Predictions of a model fitted to DFT for materials that may not exist (not calculations)

Compound; Symmetry; Case; Functional; Lattice contribution to thermal conductivity in the isotopically pure limit [W/mK]
KAl3Ge2O9; P63/mmc; at 300 K; ML-DFT-r2SCAN; 7
CaGaAsTe; P63mc; at 300 K; ML-DFT-r2SCAN; 3